ML estimates for real and hypothetical materials (not calculations).

monolayer BiOI/Rh(111) interface | ML-r2SCAN+rVV10 with HSE06 band edges (remark: this method failed a lab check) | n-type barrier height: -0.41 eV
monolayer BiOCl/AuAl2(111) interface | ML-r2SCAN+rVV10 with HSE06 band edges (remark: this method failed a lab check) | n-type barrier height: -0.37 eV
monolayer WSi2N4/RuO2(110) interface | ML-r2SCAN+rVV10 with HSE06 band edges (remark: this method failed a lab check) | n-type barrier height: 2.06 eV
monolayer BiOCl/Ca2N interface | ML-r2SCAN+rVV10 with HSE06 band edges (remark: this method failed a lab check) | n-type barrier height: -0.35 eV
monolayer MoS2/W(100) interface | ML-r2SCAN+rVV10 with HSE06 band edges (remark: this method failed a lab check) | n-type barrier height: 0.82 eV
monolayer BiOBr on Pd(100) | ML-r2SCAN+rVV10 with HSE06 band edges (remark: this method failed a lab check) | n-type barrier height: -0.23 eV
monolayer MoTe2/Ag(111) interface | ML-r2SCAN+rVV10 with HSE06 band edges (remark: this method failed a lab check) | n-type barrier height: 0.42 eV
monolayer SnS2/MoSi2(110) interface | ML-r2SCAN+rVV10 with HSE06 band edges (remark: this method failed a lab check) | n-type barrier height: 0.32 eV
monolayer GaS/PdTe2 interface | ML-r2SCAN+rVV10 with HSE06 band edges (remark: this method failed a lab check) | n-type barrier height: 1.12 eV
monolayer MoSSe (Se side down)/HfSiS interface | ML-r2SCAN+rVV10 with HSE06 band edges (remark: this method failed a lab check) | n-type barrier height: 1.17 eV
monolayer ZrS3 on Cu3Au(111) | ML-r2SCAN+rVV10 with HSE06 band edges (remark: this method failed a lab check) | n-type barrier height: 0.12 eV
monolayer PtS2/Mo(111) interface | ML-r2SCAN+rVV10 with HSE06 band edges (remark: this method failed a lab check) | n-type barrier height: 1.74 eV